Ga24In3Mg2PdSc3 (Cmcm) by ML-r2SCAN -> permittivity at 633 nm (ε1) -26
Cu2FePt6Sn3Y3 (P4/nmm) by ML-r2SCAN -> permittivity at 633 nm (ε1) -4
Al4Pb2PdZn2 (P-1) by ML-r2SCAN -> permittivity at 633 nm (ε1) -15
Ag2AlZr (Pnma) by ML-r2SCAN -> permittivity at 633 nm (ε1) 0
GaInTe (P3m1) by ML-r²SCAN+rVV10 -> permittivity at 633 nm (ε1) -9
Ti3PtZn2 (Cmm2) by ML-r2SCAN -> permittivity at 633 nm (ε1) -1
Pt6TaZn (Fm-3m) by ML-r2SCAN -> permittivity at 633 nm (ε1) 13
Al5IrLa (P4/mmm) by ML-r2SCAN -> permittivity at 633 nm (ε1) 1
Al3CuEu (I4mm) by ML-r2SCAN -> permittivity at 633 nm (ε1) 0
Zr2Zn2Al (P4/mbm) by ML-r2SCAN -> permittivity at 633 nm (ε1) 1
N8Nb3Sc3Ti (R-3m) by ML-r2SCAN -> permittivity at 633 nm (ε1) 3
B12CaSc (P4/mmm) by ML-r2SCAN -> permittivity at 633 nm (ε1) 8
AgCsIn4 (P4/nmm) by ML-r2SCAN -> permittivity at 633 nm (ε1) -8
Ti2Rh3Sn (P-3m1) by ML-r2SCAN -> permittivity at 633 nm (ε1) 11
Ag3GaLa2 (Pmm2) by ML-r2SCAN -> permittivity at 633 nm (ε1) -8
GaIrPtSr (R3m) by ML-r2SCAN -> permittivity at 633 nm (ε1) -1
Fe2La4Sn5 (C2/m) by ML-r2SCAN -> permittivity at 633 nm (ε1) 4
Rh7Si8Sn8Sr6 (I4mm) by ML-r2SCAN -> permittivity at 633 nm (ε1) -1
Ba7O2Te3 (I4/mmm) by ML-r²SCAN+rVV10 -> permittivity at 633 nm (ε1) 2
Mg12Al3Zn3Ga2 (P-3m1) by ML-r2SCAN -> permittivity at 633 nm (ε1) -33
Au4Ba2Ge3Zn (P-4m2) by ML-r2SCAN -> permittivity at 633 nm (ε1) -1
Ce5Ge3N (P6_3/mcm) by ML-r2SCAN -> permittivity at 633 nm (ε1) 8
C3Ga8NP4 (R-3m) by ML-r2SCAN -> permittivity at 633 nm (ε1) 9
Al12La4Pt (R3m) by ML-r2SCAN -> permittivity at 633 nm (ε1) -3
NdOPW (P4/nmm) by ML-r2SCAN -> permittivity at 633 nm (ε1) 14
SrAlC (R-3m) by ML-r²SCAN+rVV10 -> permittivity at 633 nm (ε1) 4
AlHoRh4Sn2Sr4 (P4_2/mcm) by ML-r2SCAN -> permittivity at 633 nm (ε1) 0
Na2HfInC (P4/mmm) by ML-r2SCAN -> permittivity at 633 nm (ε1) 0
Ba2IrPdSn4 (Amm2) by ML-r2SCAN -> permittivity at 633 nm (ε1) 2
SrAu2N2 (C2221) by ML-r2SCAN -> permittivity at 633 nm (ε1) 2
Al3GaSi2 (P1) by ML-r2SCAN -> permittivity at 633 nm (ε1) -8
LaRuZn2 (Cmcm) by ML-r²SCAN+rVV10 -> permittivity at 633 nm (ε1) 1